Machine-learning estimates (not simulated directly)

Within ML-DFT (r2SCAN), ScTiGa3Si3Ni24 [P-6m2] is found to have a plasma frequency ωp of 2.22 eV.
Within ML-DFT (r2SCAN), GaIr₃La₂ [R-3m] is found to have a plasma frequency ωp of 3.79 eV.
Within ML-DFT (r2SCAN), Ca2PdAg [P4/mmm] is found to have a plasma frequency ωp of 5.69 eV.
Within ML-DFT (r2SCAN), AlCScTi₂ [P4/mmm] is found to have a plasma frequency ωp of 3.13 eV.
Ag₅Al₇Ca [Imm2] was studied in ML-DFT (r2SCAN), where its plasma frequency ωp equals 4.69 eV.
Within ML-DFT (r2SCAN), BaCa2Ga2Al2 [R-3m] is found to have a plasma frequency ωp of 2.77 eV.
Within ML-DFT (r2SCAN), Cu₄Mn₄Rh₁₂Y₃Zr [F-43m] is found to have a plasma frequency ωp of 3.00 eV.
Within ML-DFT (r2SCAN), Ca₂GaPd₈Pt₄ [Amm2] is found to have a plasma frequency ωp of 3.52 eV.
BiLaNi₂ [Pm-3m] was studied in ML-DFT (r2SCAN), where its plasma frequency ωp equals 4.04 eV.
Within ML-DFT (r2SCAN), C₅NZr₃₁ [P4₂/mmc] is found to have a plasma frequency ωp of 1.87 eV.
B₄Cr₃V [Pmm2] was studied in ML-DFT (r2SCAN), where its plasma frequency ωp equals 2.99 eV.
Within ML-DFT (r2SCAN), NiOsP₂Y [I-4m2] is found to have a plasma frequency ωp of 3.94 eV.